Estimated by a model fitted to DFT

- 4H-SiC in P63mc, Mg on Si's site next to Na on Si's site: ML-HSE E$_{bind}$ ((Mg$_\text{Si}$-Na$_\text{Si}$)′ from Mg$_\text{Si}$′ + Na$_\text{Si}^{×}$, energy released on pairing) 0.52 eV
- diamond cubic Si in Fd-3m, Cu on Si's site next to interstitial Co: ML-estimated HSE (remark: shallow levels aren't counted) charge-state transition level (1+/0) referenced to the VBM 0.15 eV
- monoclinic hafnium oxide in P2$_1$/c, F interstitial neighboring a substitutional Nb impurity at the Hf site: surrogate HSE (remark: shallow levels aren't counted) acceptor ionization energy (0/1−) 3.97 eV
- baddeleyite (zirconia), substitutional Sr impurity at the Zr site neighboring a substitutional Cd impurity at the Zr site: ML-predicted HSE (remark: shallow levels aren't counted) charge-state transition level (0/1−) under the CBM 4.15 eV
- wurtzite gallium nitride, N vacancy neighboring a substitutional Hf impurity at the Ga site: surrogate HSE E$_{bind}$ (E$_F$ at the CBM, energy released on pairing) 1.16 eV
- monoclinic gallium oxide, substitutional In impurity at the Ga site neighboring a substitutional Cu impurity at the Ga site: ML-estimated HSE E$_{bind}$ ((Cu$_\text{Ga}$-In$_\text{Ga}$)$^{×}$ from Cu$_\text{Ga}^{×}$ + In$_\text{Ga}^{×}$, energy released on pairing) 0.05 eV
- alpha-alumina, substitutional Si impurity at the Al site neighboring a substitutional Sc impurity at the Al site: ML-predicted HSE E$_{bind}$ ((Sc$_\text{Al}$-Si$_\text{Al}$)′ from Sc$_\text{Al}^{×}$ + Si$_\text{Al}$′, energy released on pairing) 1.05 eV